All results below come from a machine-learned surrogate that estimates what the named method would give; none is a calculation or measurement. Some random noise has been added.

The estimated HSE06 value of the binding energy (drop in energy from two distant neutral defects to one neutral pair) for the nearest-neighbour configuration of Br substituting for O and a vacancy left by a missing Al atom in Al2O3 (R-3c) is 9.0 eV.
This section concerns interstitial Zn as a nearest neighbour of a single Y atom replacing Al in θ-Al2O3, whose complex binding energy (sum of the two neutral formation energies minus that of the neutral pair) in estimated HSE06 is 0.7 eV.
For a single S atom replacing F immediately neighbouring interstitial S in fluorite CaF2, the estimated HSE06 pair binding energy (energy of the isolated neutral defects minus that of the neutral pair) is about 2.4 eV.
Estimated HSE06 puts the defect-pair binding energy for an added Nb atom on top of the layer and an adsorbed B atom in adjacent positions in the monolayer WS2 lattice (remark: all defects neutral) at 3.1 eV.
The binding energy (cost of moving the two defects far apart, all species neutral) that estimated HSE06 assigns to the Co interstitial as a nearest neighbour of La occupying one Sc site in Sc2O3 (Ia-3) is about 1.0 eV.
Here the pair binding energy (energy of the isolated neutral defects minus that of the neutral pair) for a defect pair in zinc-blende ZnS with Cr at an interstitial site next to Ru substituting for Zn is given by estimated HSE06 as 3.1 eV.
Note on the nearest-neighbour pair of the F-on-N substitution and a vacant B site in bulk hexagonal BN (remark: all defects neutral): pair binding energy with estimated HSE06 is 8.87 eV.
Within estimated HSE06, the binding energy for the N interstitial immediately neighbouring the Cl-on-Sb substitution in GaSb (F-43m) (remark: all defects neutral) comes to about 1.6 eV.
Checked the estimated HSE06 pair binding energy for BN (F-43m) containing the Br-on-N substitution and the H-on-N substitution as nearest neighbours (remark: all defects neutral) and got 3.4 eV.
For the pair binding energy (neutral charge states, negative if unbound) of the As-on-W substitution with a vacancy left by a missing Se atom as its nearest neighbour in monolayer WSe2, estimated HSE06 yields 2.1 eV.
For a system consisting of the Cl_i defect and the Se_N substitutional defect in adjacent positions in the cubic BN lattice (remark: all defects neutral), the estimated HSE06 pairwise binding energy is about 3.8 eV.
In the estimated HSE06 description of one Ge atom in place of a host Cd atom with the V_Te defect as its nearest neighbour in zinc-blende CdTe, the pair binding energy (neutral charge states, negative if unbound) is 1.4 eV.
With estimated HSE06, the binding energy (separated minus paired, all defects neutral) for the nearest-neighbour configuration of substitutional C on the Zn site and an extra Li atom between lattice sites in ZnSe (F-43m) is about 1.5 eV.
For the Ba-on-W substitution next to Hf at a site normally held by W in bulk 2H-WSe2, the neutral-state binding energy at the estimated HSE06 level of theory is 0.54 eV.
The association energy (energy released on pairing, with all species neutral) obtained with estimated HSE06 for AlN (P63mc) containing the S-on-N substitution and S at a site normally held by N as nearest neighbours is 0.47 eV.
Density functional theory with estimated HSE06 puts the binding energy for a single Sb atom replacing O and the Co interstitial side by side in α-Al2O3 (remark: all defects neutral) at 4.78 eV.
If estimated HSE06 is used for wurtzite ZnO with substitutional Y on the Zn site sitting right next to As occupying one O site, the resulting binding energy (neutral pair relative to its separate neutral parts, positive if bound) is 1.3 eV.
The estimated HSE06 result for the defect-pair binding energy (all species neutral, positive for attraction) of Ca substituting for Al next to a single Bi atom replacing As in AlAs (F-43m) is 0.5 eV.
